According to ML-r2SCAN+U, ordered CaHf0.5Zr0.5O3 (P42/n, tetragonal) (remark: without LO-TO splitting) has a top zone-centre optical mode of 803 1/cm. At the ML-DFT (r2SCAN) level, C4Si5O18 (C2, monoclinic) (remark: without LO-TO splitting) shows a top zone-centre optical mode of 1630 1/cm.